Estimated by a model fitted to DFT

compound & case & functional & result \\
\hline
diamond cubic Si & substitutional In atom paired with a vanadium interstitial defect & ML-estimated HSE06 hybrid DFT & E$_b$ for neutral pair from neutral constituents (positive means attraction) 1.54 eV \\
beta-Ga$_2$O$_3$ & Hf dopant on a Ga site paired with a Re dopant on a Ga site & ML-HSE06 hybrid DFT & E$_b$ for Hf$_{\mathrm{Ga}}^{+1}$ + Re$_{\mathrm{Ga}}^{+2}$ -> (Hf$_{\mathrm{Ga}}$-Re$_{\mathrm{Ga}}$)$^{+3}$ (positive means attraction) -0.66 eV \\